Crystal  Symmetry  Case  Method  Remark  Result
BaGaN  Pmm2  -  ML-r²SCAN  -  formation energy from the elements -0.60 eV per atom
C$_{8}$H$_{7}$KO$_{2}$S  P2$_{1}$/c, monoclinic  -  ML-r²SCAN+rVV10  -  formation energy from the elements -0.32 eV per atom
TbZn$_{2}$Ni$_{2}$(001) surface  I4/mmm, tetragonal  -  ML-r²SCAN  -  vacuum work function 3.12 eV
Ag$_{2}$Au$_{3}$Al$_{2}$  C2/m, monoclinic  -  ML-r²SCAN  -  formation energy from the elements -0.19 eV per atom
gallium(II) sulfide (0001) [P6$_{3}$/mmc]/antimony selenide (201) [C2/m] interface, fit 2  -  -  ML-r²SCAN+rVV10  this method failed a lab check  ideal work of separation 0.20 J/m2
lithium(110)–Mo-terminated rhombohedral MoB2-type molybdenum diboride (0001) interface  -  -  ML-r²SCAN+rVV10  this method failed a lab check  ideal work of separation 2.33 J/m2
Cd$_{3}$V$_{2}$O$_{8}$ (cadmium orthovanadate)  Cmce, orthorhombic  -  ML-r²SCAN+U+rVV10  -  predicted band gap E$_{g}$ 3.22 eV
ErMoO$_{4}$Cl  P$\bar{1}$, triclinic  -  ML-r²SCAN  -  CBM effective mass 1.87 mₑ
CsNaLi$_{6}$Si$_{2}$O$_{8}$  C2/m, monoclinic  -  ML-r²SCAN  -  CBM effective mass 0.54 mₑ
CuIn3P2Te2  P-4m2  N on Te's site  ML-r²SCAN+rVV10 with HSE06 band edges  further charges may be stable  trap level E$_{t}$ − E$_{v}$ (0/−) 0.05 eV
Rb$_{3}$NaOs$_{2}$O$_{8}$  P$\bar{3}$m1, trigonal  -  ML-r²SCAN  -  r2SCAN-calculated ε$_{inf}$ 3.04
AgNiCu$_{6}$  P4/mmm, tetragonal  -  ML-r²SCAN  -  predicted band gap E$_{g}$ 0.00 eV
Mn2HPd2F  Pm  -  ML-r²SCAN  -  shear modulus 33.7 GPa
Ca$_{3}$Te$_{3}$Se  I4$_{1}$32, cubic  -  ML-r²SCAN+rVV10  -  shear modulus 16.9 GPa
BaMn(SO$_{4}$)$_{2}$  P321, trigonal  -  ML-r²SCAN+U  -  hole effective mass 11.8 mₑ
LuYAsTe(11$\bar{2}$0) surface  R3m, rhombohedral  -  ML-r²SCAN+rVV10  -  vacuum work function 3.35 eV
Hf$_{3}$MgO(010) surface  Cmcm, orthorhombic  -  an ML model of the study of adsorption in HSE06 (starting from r²SCAN's structures)  -  energy of chlorine adsorption with the Heyd–Scuseria–Ernzerhof (HSE06) functional -2.77 eV
MgS0.75Te0.25/Cd0.375Mg0.625S0.125Se0.875 on GaAs(001)  -  -  ML-HSE06 + SOC  this method failed a lab check  conduction band offset (Cd$_{0.375}$Mg$_{0.625}$S$_{0.125}$Se$_{0.875}$ relative to MgS$_{0.75}$Te$_{0.25}$) -0.67 eV
HgMn(11$\bar{2}$0) surface  R$\bar{3}$m, rhombohedral  -  ML-r²SCAN+rVV10  -  surface energy γ 0.91 J/m2
V$_{3}$WRu$_{2}$  P6$_{3}$/m, hexagonal  -  ML-PBEsol  -  incompressibility 275 GPa
amorphous As$_{32}$Ge$_{26}$Se$_{42}$  -  -  ML-r²SCAN with HSE06's shift  a learned potential made the glass; this method failed a lab check  predicted optical band gap (Tauc) 1.16 eV
Sn$_{3}$CuS$_{4}$  I$\bar{4}$3m, cubic  -  ML-r²SCAN  without LO-TO splitting  highest phonon wavenumber at q = 0 (without LO–TO splitting) 266 cm-1
hafnium trialuminide/germanium(110) Schottky junction  -  -  ML-r²SCAN with HSE06 band edges  this method failed a lab check  n-type barrier height 0.47 eV
RhNb3N6  P21/m  -  ML-r²SCAN, quasi-harmonic to first order  -  α$_{V}$/3 at 300 K (r2SCAN) 7.2 ×10⁻⁶ K⁻¹